Learned estimates of DFT results.

formula & symmetry & case & method & remark & result \\
\hline
PrAl3N4 & Cm & Pr vacancy & ML-r2SCAN with HSE06 band edges & further charges may be stable; 4f levels left out & transition level above valence band (+1/0) 1.2 eV \\
V2MoAu & P4/nmm & - & ML-r2SCAN meta-GGA & - & plasma frequency 3.6 eV \\